Surrogate-model predictions

Compound & Theory & Remark & Work per unit area to separate the interface into two free surfaces [J m-2] \\
\hline
Fm-3m PbS(100) on Cmce Ba2PdF6(100) & estimated r2SCAN+rVV10 & - & 0.75 \\
Zr3Te(110) deposited on Ca3SnO(110) & estimated r2SCAN+rVV10 & this method failed a lab check: work of separation & 1.49 \\
Ibam Ti6Ge5(010) on Fm-3m Ir(110) & estimated r2SCAN+rVV10 & - & 5.74 \\
Co3O4(100) deposited on CoAsS(010) & estimated r2SCAN+rVV10 & - & 2.17 \\
TiAl3(112) deposited on RbO(011) & estimated r2SCAN+rVV10 & this method failed a lab check: work of separation & 0.38 \\
P6/mmm ZrB2(11-20) on R-3m B13C2(01-15) & estimated r2SCAN+rVV10 & - & 3.74 \\
V3B4(112) deposited on ZrNi3(10-10) & estimated r2SCAN+rVV10 & - & 4.48 \\
β-W(110) deposited on Ta5Si3(110) & estimated r2SCAN+rVV10 & - & 6.06 \\